Surrogate-model predictions

α-Al2O3, Cu occupying one Al site with substitutional Ge on the Al site as its nearest neighbour
functional: ML-HSE06
remark: shallow levels aren't counted
+1/0 thermodynamic level (from VBM): 1.07 eV

HfZrO4 (Pc), extra F atom between lattice sites with La on the Hf sublattice as its nearest neighbour, an ordered alloy
functional: ML-HSE06
remark: shallow levels aren't counted
+1/0 charge-state transition energy above the VBM: 0.6 eV